## Zr2Cu/GaN (0001) stack
ML-r2SCAN with HSE06 band edges results
remark: this method failed a lab check
n-SBH: 1.0 eV

## GdB6/Ga2AsSb (001) stack
ML-r2SCAN with HSE06 band edges results
remark: this method failed a lab check; 4f levels left out
n-SBH: 0.0 eV

## NbNi3 on Ge(111)
ML-r2SCAN with HSE06 band edges results
remark: this method failed a lab check
n-SBH: 0.6 eV

## ErSb/N-terminated diamond (111) stack
ML-r2SCAN with HSE06 band edges results
remark: this method failed a lab check; 4f levels left out
n-SBH: 1.2 eV

## Ti3Rh5/AlN (10-10) stack
ML-r2SCAN with HSE06 band edges results
remark: this method failed a lab check
n-SBH: 2.8 eV

## Ti3Pt/Ga2AsSb (001) stack
ML-r2SCAN with HSE06 band edges results
remark: this method failed a lab check
n-SBH: 0.1 eV

## ZrNi3/GaSb (110) stack
ML-r2SCAN with HSE06 band edges results
remark: this method failed a lab check
n-SBH: 0.3 eV

## ErAu/AlGaN2 (10-10) stack
ML-r2SCAN with HSE06 band edges results
remark: this method failed a lab check; 4f levels left out
n-SBH: 1.7 eV

## YPd3 on Ge(110)
ML-r2SCAN with HSE06 band edges results
remark: this method failed a lab check
n-SBH: 0.6 eV

## PtSb/AlGaAs2 (001) stack
ML-r2SCAN with HSE06 band edges results
remark: this method failed a lab check
n-SBH: 1.0 eV

## CaSi2/4H-SiC (0001) stack
ML-r2SCAN with HSE06 band edges results
remark: this method failed a lab check
n-SBH: 1.1 eV

## LaNi3 on SiGe(001)
ML-r2SCAN with HSE06 band edges results
remark: this method failed a lab check
n-SBH: 0.4 eV